ML estimates for real and hypothetical materials (not calculations).

| Formula | Functional | Interfacial energy [J m-2] |
|---|---|---|
| ScRu on β-Ga2O3(010) | ML-r2SCAN | -1.53 |
| RhIn/InGaAs₂(001) | ML-r2SCAN | 0.83 |